Estimated by a model fitted to DFT

ML-estimated r2SCAN+rVV10 predicts that the ThO2(111)–Au(001) interface (remark: this method failed a lab check: a work of adhesion's change between two substrates) has a work of separation of 0.81 J/m².